Machine-learning estimates, not calculations

At the surrogate r2SCAN+rVV10 level, Pm-3m Ti3AlN(110) on Pnma Cr3C2(001) shows an interfacial work of separation of 5 J/m2.
According to surrogate r2SCAN+rVV10, cubic Yb(111) on top of anti-K2NiF4-type Ca$_4$P$_2$O(110) (remark: this method failed a lab check: work of separation) has an interfacial work of separation of 0.9 J/m2.
At the surrogate r2SCAN+rVV10 level, orthorhombic PtGe(001) on top of orthorhombic SiSe$_2$(010) (remark: this method failed a lab check: work of separation) shows an interfacial work of separation of 0.4 J/m2.
According to surrogate r2SCAN+rVV10, hexagonal ScB$_2$(0001) on top of hexagonal Zr$_5$Si$_3$(10$\bar{1}$0) has an interfacial work of separation of 5.1 J/m2.
At the surrogate r2SCAN+rVV10 level, tetragonal MnIr(101) on top of Co2Si-type Ni$_2$Ge(101) shows an interfacial work of separation of 3.7 J/m2.
According to surrogate r2SCAN+rVV10, Fe(110)/N-terminated Ti$_3$AlN(111) (remark: this method has passed no lab check, and failed one on pairs that react) has an interfacial work of separation of 4 J/m2.
According to surrogate r2SCAN+rVV10, hexagonal TaS$_2$(0001) on top of orthorhombic Y$_4$C$_5$(110) has an interfacial work of separation of 1.7 J/m2.
At the surrogate r2SCAN+rVV10 level, cubic LaZn(100) on top of orthorhombic NbB(111) shows an interfacial work of separation of 3.3 J/m2.
At the surrogate r2SCAN+rVV10 level, orthorhombic ZrGe$_2$(010) on top of δ-TaNi$_3$(001) shows an interfacial work of separation of 3.7 J/m2.
According to surrogate r2SCAN+rVV10, MgCu2-type HfMo$_2$(100) on top of cubic BeSe(110) (remark: this method failed a lab check: work of separation) has an interfacial work of separation of 1.9 J/m2.
According to surrogate r2SCAN+rVV10, B2 PrHg(111) on top of hexagonal Zr(10$\bar{1}$0) has an interfacial work of separation of 2.4 J/m2.
According to surrogate r2SCAN+rVV10, R-3m MoB2(10-14) on Pm-3m YMg(100) has an interfacial work of separation of 3.1 J/m2.